Estimates from a network trained on simulations for possibly hypothetical materials:

## Ba2NiThO6 (No. 12)
ML-DFT (r2SCAN) results
effective mass of holes: 2.4 m_e

## GeSi3 (C2/m), (10-1) surface
ML-DFT (r2SCAN) results
specific surface energy: 1.4 J/m²